crystal  symmetry  case  method  remark  result
InS (010) on a FeNi₃ (100) substrate, fit 3  -  -  ML-r2SCAN+rVV10  this method failed a lab check  ideal work of separation 2.8 J m⁻²
Sc2AsTe  R3m  neutral As vacancy, As-rich  ML-r²SCAN  -  E_form 4.3 eV
Mn₄Rh₂IrPt  I4/mmm  -  ML-r2SCAN+rVV10  -  G 106 GPa
AlAs₂O₇  Fdd2  -  ML-r2SCAN+U and HSE06  -  static relative permittivity 6.0
interface between Co and GaN (0001̄)  -  -  ML-r2SCAN with HSE06 band edges  this method failed a lab check  barrier height ΦBn 1.1 eV
LaScO₃–SrₓPb₁₋ₓTiO₃ (x = 0.5) heterointerface, (001) orientation, at the in-plane lattice constant of LaYO₃  -  -  an ML model of a dielectric-dependent hybrid + SOC  this method failed a lab check  VBM of LaScO₃ relative to Sr₀.₅Pb₀.₅TiO₃ -0.8 eV
Rb6MoP4  P3  interstitial P  ML-r2SCAN with HSE06 band edges  further charges may be stable  transition level ε(+/0) measured from the VBM 0.4 eV
amorphous B53Si38Ge9 oxide  -  -  ML-r2SCAN with HSE06's shift  a learned potential made the glass; this method failed a lab check  estimated optical band gap Eg from the Tauc plot 6.9 eV